These calculated values have been blurred a little, so none is exact

Task: estimate the approximate HSE06 result for Ge migration by the vacancy mechanism in ZrO2 (space group P21/c) (monoclinic, on Zr's site, paired with a vacancy of Zr, charge -4).
Answer: rate-limiting migration barrier (along [0 0 1]) 2.73 eV